Surrogate-model predictions for real and hypothetical materials:

## InCuCa<sub>2</sub> in Cmcm, no. 63
ML-DFT (r2SCAN) results
mean imaginary part of the interband dielectric function from 800 to 2500 nm: 30.6